Task: estimate the ML-r2SCAN with HSE06 band edges result for diamond(111) covered by HfNi2Si2 (remark: this method failed a lab check).
Answer: n-type barrier height 4.3 eV